Throughout this document, values are a machine-learned model's estimates of what the named functional would produce, not calculations or measurements. Some random noise has been added.

Applied to the interface between Ni(001) and PtCoO2(01-12) containing 6.5 atoms of H per square nanometre (remark: this method has passed no lab check, and failed one on pairs that react), surrogate r2SCAN+rVV10 gives the work of separation (relaxed, with the impurity staying on whichever surface gives the lower energy) as 2.68 J/m2.
The value we adopt for the surrogate r2SCAN relaxed separation work of a film of Rh(001) on LaScO3(100) with 4.4e14 atoms/cm² of Mn at the interface (remark: not checked against measurements) is about 1.4 J/m2.
We consider an interface holding a sheet density of 6.0e14 F atoms per cm² between Ag(111) and VN(001) (remark: this method has passed no lab check, and failed one on pairs that react), for which the surrogate r2SCAN+rVV10 relaxed work of adhesion is 1.3 J/m2.
For the Pb(111)-on-RuB2(110) interface carrying 0.90 ML of N (remark: this method has passed no lab check, and failed one on pairs that react), surrogate r2SCAN+rVV10 gives the relaxed separation energy per unit area as 1.2 J/m2.
According to surrogate r2SCAN+rVV10, the relaxed separation energy per unit area for the Bi(0001)-on-Ta2C(01-12) interface carrying an amount of Cl equivalent to 0.50 ML (remark: this method has passed no lab check, and failed one on pairs that react) equals 1.0 J/m2.
[surrogate r2SCAN] The work of separation for SnO2(110) coated with Ru(0001), with Al at a coverage of 0.20 ML at the boundary (remark: not checked against measurements) is 1.75 J/m2.
In surrogate r2SCAN, the relaxed work of separation associated with Nb(110)/HfSi(210) with F at 0.79 monolayer coverage between film and substrate (remark: not checked against measurements) is 1.0 J/m2.
In the case of Ce(111) on ZrC(001) with O at a coverage of 1.25 ML between them (remark: this method has passed no lab check, and failed one on pairs that react), the interfacial work of separation (both surfaces relaxed, impurity retained by the one that binds it more strongly) from surrogate r2SCAN+rVV10 is 1.6 J/m2.
